According to ML-r2SCAN meta-GGA, a neutral V_Ga center in PrCo₂Ga in P2/m (Ga-rich regime) has a defect formation enthalpy ΔHf of 2.0 eV.